Within ML-r2SCAN+rVV10, the As2O3 bilayer (remark: this method failed a lab check) is found to have a work of separation of 0.285 J/m².
bilayer Mg2Ga2Se5 was studied in ML-r2SCAN+rVV10 (remark: this method failed a lab check), where its work of separation equals 0.250 J/m².
bilayer V3BiSe8 was studied in ML-r2SCAN+rVV10 (remark: this method failed a lab check), where its work of separation equals 0.352 J/m².
the AuSe2Cl bilayer was studied in ML-r2SCAN+rVV10 (remark: this method failed a lab check), where its work of separation equals 0.286 J/m².
Within ML-r2SCAN+rVV10, bilayer MoISe (remark: this method failed a lab check) is found to have a work of separation of 0.288 J/m².
Within ML-r2SCAN+rVV10, the LaBr3 bilayer (remark: this method failed a lab check) is found to have a work of separation of 0.286 J/m².
Within ML-r2SCAN+rVV10, the AcCl3 bilayer (remark: this method failed a lab check) is found to have a work of separation of 0.290 J/m².
bilayer Sr3Al2O5Cl2 was studied in ML-r2SCAN+rVV10 (remark: this method failed a lab check), where its work of separation equals 0.352 J/m².
bilayer PtNCl was studied in ML-r2SCAN+rVV10 (remark: this method failed a lab check), where its work of separation equals 0.280 J/m².
the CoSe bilayer was studied in ML-r2SCAN+rVV10 (remark: this method failed a lab check), where its work of separation equals 0.380 J/m².
the VS(SH)2 bilayer was studied in ML-r2SCAN+rVV10 (remark: this method failed a lab check), where its work of separation equals 0.402 J/m².
Within ML-r2SCAN+rVV10, the TaO2I bilayer (remark: this method failed a lab check) is found to have a work of separation of 0.275 J/m².
Within ML-r2SCAN+rVV10, bilayer PbP2Se4 (remark: this method failed a lab check) is found to have a work of separation of 0.268 J/m².
bilayer Nb2PdTe6 was studied in ML-r2SCAN+rVV10 (remark: this method failed a lab check), where its work of separation equals 0.360 J/m².
Within ML-r2SCAN+rVV10, the Ta4Co2PdTe12 bilayer (remark: this method failed a lab check) is found to have a work of separation of 0.349 J/m².
the CuSe2Cl bilayer was studied in ML-r2SCAN+rVV10 (remark: this method failed a lab check), where its work of separation equals 0.284 J/m².